Rough figures, taken from calculations and perturbed at random

monoclinic hafnium dioxide, vacant oxygen site paired with carbon at the oxygen position
functional: approximate HSE06
transition level above valence band (+4/0): 2.29 eV

HfZrO₄ (hafnium zirconate) (Pc), titanium at the hafnium position paired with carbon at the oxygen position, an ordered alloy
functional: approximate HSE06
transition level above valence band (+2/-2): 3.35 eV

wurtzite AlN (P63mc), B on Al's site next to Si on Al's site
functional: approximate HSE06
transition level above valence band (+1/0): 5.09 eV

diamond cubic elemental silicon (Fd3̄m), substitutional bismuth impurity paired with a substitutional gold impurity
functional: approximate HSE06
remark: at or just beyond a band edge in HSE06
transition level above valence band (+2/+1): 0.37 eV

A-type lanthanum(III) oxide, carbon at the oxygen position
functional: approximate HSE06
remark: the host may rearrange around C_O(+6); C_O(+6) may not be converged; the host may rearrange around C_O(+4)
transition level above valence band (+6/+4): 2.34 eV